crystal & symmetry & theory & remark & result \\
\hline
K0.5Ag0.5TaO3/PbZr0.25Ge0.75O3 on NaTaO3(001) & - & an ML model of a dielectric-dependent hybrid+SOC & this method failed a lab check & ΔE$_{c}$ (PbZr$_{0.25}$Ge$_{0.75}$O$_{3}$ relative to K$_{0.5}$Ag$_{0.5}$TaO$_{3}$) 0.25 eV \\
Ba$_{2}$Sr$_{3}$Ca & C2/c & ML-r²SCAN & - & estimated electronic band gap 0.00 eV \\